FeAl3Si2 (001)/ZnSe2 (100) by ML-r2SCAN+rVV10 -> shortest distance across 2.32 Å
KMgF3 (110)/SrZnO2 (001) by ML-r2SCAN+rVV10 -> shortest distance across 2.07 Å
rhombohedral MoS2 (0001)/Zn2PN3 (100) by ML-r2SCAN+rVV10 -> shortest distance across 2.81 Å
LaYO3 (100)/CuCrO2 (1-102) by ML-r2SCAN+rVV10 -> shortest distance across 1.91 Å
Al (111)/AlP (100) by ML-r2SCAN+rVV10 -> shortest distance across 2.41 Å
P63/m LaBr3(10-10) on I4/mmm OsAl2(001), fit 3 by ML-r2SCAN+rVV10 -> shortest distance across 2.65 Å
V3S (110)/GaAs (100) by ML-r2SCAN+rVV10 -> shortest distance across 2.45 Å
AgInSe2 (110)/Ba3As2O8 (01-15) by ML-r2SCAN+rVV10 -> shortest distance across 2.16 Å
TiSi2 (111) [Fddd]/Ag2SiS3 (001) by ML-r2SCAN+rVV10 -> shortest distance across 2.35 Å
Cs2PtC2 (11-20)/Mo3Te4 (10-11) by ML-r2SCAN+rVV10 -> shortest distance across 2.75 Å
Pmc21 InGaN2(100) [wurtzite (11-20)] on Pnnm InS(010), fit 2 by ML-r2SCAN+rVV10 -> shortest distance across 2.09 Å
Fm-3m Au(111) on I-42d CuGaSe2(101), fit 2 by ML-r2SCAN+rVV10 -> shortest distance across 2.50 Å